Properties predicted by machine learning for possibly hypothetical materials (not simulated directly):

ML-DFT-HSE06 predicts that a hydrogen-site vacancy (VH) in C₆H₆AgNO₃W [P2₁/c] (remark: further charges may be stable) has a (0/−) defect level above the top of the valence band of 2.8 eV.
an ML model of a learned potential predicts that amorphous SiO₂–La₂O₃–MgO (89.2 mol% SiO₂, 7.5 mol% La₂O₃, 3.2 mol% MgO) has a density ρ of 2.8 g cm⁻³.